CeMnFeP2 in No. 119 by ML-r2SCAN meta-GGA -> shear-wave speed cs 3.01 km s⁻¹
Mg2CrF6 in P3 by ML-r2SCAN+U and HSE06 -> effective g33 along the optimum direction 55 mV m/N